Predictions of a model fitted to DFT for materials that may not exist

We ran ML-r2SCAN+rVV10 with HSE06 band edges on P-3m1 Ti2O(01-11) on P42/mnm GeO2(100) (remark: this method failed a lab check) and found that its Ec − EF at the interface is -0.06 eV. When the (110) surface of Y2Si2O7 in Fd-3m is calculated with ML-DFT (PBEsol), the γ_surf is 1.35 J/m2. We ran ML-r2SCAN+rVV10 on a (011)-oriented As2TeSe2 surface in Pnma and found that its VBM depth below vacuum is 5.21 eV. We ran ML-r2SCAN+rVV10 on amorphous Nb69Al31 oxide (remark: a learned potential made the glass) and found that its modulus of elasticity is 80 GPa.